ML-r²SCAN+U predicts that Al2ZrTi2Si2O13 [P312] has a bulk elastic modulus of 201 GPa.
ML-r²SCAN+D3 gives a-Te$_{73}$Si$_{10}$Ga$_9$Ge$_8$ (remark: a learned potential made the glass) a ΔE$_{form}$ of -0.01 eV per atom.